Estimated by a model fitted to DFT

{"compound": "NdSe(100) [Fm-3m] with a GdSb(100) [Fm-3m] overlayer", "method": "ML-predicted r2SCAN+rVV10", "work of separation [J/m²]": 1.61}
{"compound": "BeO2H2(011) [P2_12_12_1] with a BeAl2O4(100) [Pnma] overlayer", "method": "ML-predicted r2SCAN+rVV10", "work of separation [J/m²]": 1.49}
{"compound": "In(101) [I4/mmm] with a Ti3B4(001) [Immm] overlayer", "method": "ML-predicted r2SCAN+rVV10", "work of separation [J/m²]": 2.64}
{"compound": "PbSe(110) [Fm-3m] with a TiSe2(0001) [P-3m1] overlayer", "method": "ML-predicted r2SCAN+rVV10", "remark": "this method failed a lab check: work of separation", "work of separation [J/m²]": 0.43}
{"compound": "Nb3Si2(110) [P4/mbm] with a ScNi2(110) [Fd-3m] overlayer", "method": "ML-predicted r2SCAN+rVV10", "work of separation [J/m²]": 4.72}
{"compound": "LuS(100) [Fm-3m] with a Cu(100) [Fm-3m] overlayer", "method": "ML-predicted r2SCAN+rVV10", "work of separation [J/m²]": 1.84}
{"compound": "KNdTe2(0001) [R-3m] with a Hf5Ge3(0001) [P6_3/mcm] overlayer", "method": "ML-predicted r2SCAN+rVV10", "remark": "this method failed a lab check: work of separation", "work of separation [J/m²]": 0.69}
{"compound": "P42/mnm MoO2(100) on I4/mmm Mn2Au(110)", "method": "ML-predicted r2SCAN+rVV10", "work of separation [J/m²]": 2}